Estimates from a network trained on simulations for possibly hypothetical materials (not first-principles results):

Calculations on K₃LiCr₂O₈ (space group P3̄m1) with ML-r2SCAN yield a hole density of states mass of 10.2 m_e.

With ML-r2SCAN, we obtain for BiSrIO₆ (space group P312) a distance to the next conduction band of 1.85 eV.

With ML-r2SCAN+U shifted to the HSE06 gap, we obtain for CuZn(SO₄)₂ (space group P1) a refractive index at 589 nm of 1.73.

With ML-r2SCAN+U shifted to the HSE06 gap, we obtain for NiOsO₄ (space group Pbcn) a direct absorption at 589 nm of 29.7 per μm.

Calculations on Hf₃Cu₂B₆OsW (space group P2/m) with ML-r2SCAN yield an interband ε2 (1.5 eV) of 26.0.

Calculations on Ag₂CuF₆ (space group Cmce) with ML-r2SCAN and HSE06 yield a strongest infrared line of 443 cm-1.

Calculations on LaAg₂Ga₂Sn (space group P3̄m1) with ML-r2SCAN yield a density of 7.78 g/cm³.

Calculations on MnZn₆Ga (space group Amm2) with ML-r2SCAN yield a unscreened plasma energy of free electrons of 5.16 eV.

With ML-r2SCAN+rVV10, we obtain for amorphous Ti-doped ZnO (22 cation % Ti) (remark: a learned potential made the glass) a mean coordination of the cations of 4.46.

Calculations on Mn₂Mg₂Ga (space group P4/mbm) with ML-r2SCAN yield a reflectance (550 nm) of 59.1 %.

Calculations on LaNi₃Au₂ (space group P6/mmm) with ML-r2SCAN yield a Young's modulus of 138 GPa.

Calculations on C₂H₇CeO₈Se (space group P1̄) with ML-r2SCAN+rVV10 shifted to the HSE06 gap yield a Abbe number of 74.

With ML-r2SCAN, we obtain for Ag3TaTeS3 (space group R3m) an electronic polarisability of 31.8 Å³ per formula unit.

With ML-r2SCAN+rVV10, we obtain for Th2Ag (space group I4/mcm) a cohesive energy of 5.31 eV/atom.

With ML-r2SCAN+rVV10, we obtain for a neutral zinc vacancy defect in Th₈Zn₃IrSe₄ (space group R3̄m) (Zn-rich) a unrelaxed formation energy of 1.68 eV.

Calculations on interstitial Li in Si3SnO8 (space group P-1) with ML-r2SCAN with HSE06 band edges (remark: further charges may be stable) yield a transition level below conduction band (+1/0) of 0.80 eV.